Machine-learning estimates for materials that may not exist

Within ML-r2SCAN meta-GGA, glassy Zr-N-W-Ti (21 at.% N, 9 at.% W and 8 at.% Ti, balance Zr) (remark: a learned potential made the glass) is found to have an energy of formation of -0.59 eV/atom.
Within ML-r2SCAN+rVV10, glassy aluminum germanium zirconium oxide (Al0.5Ge0.39Zr0.11O1.75) (remark: a learned potential made the glass) is found to have an energy of formation of -2.63 eV/atom.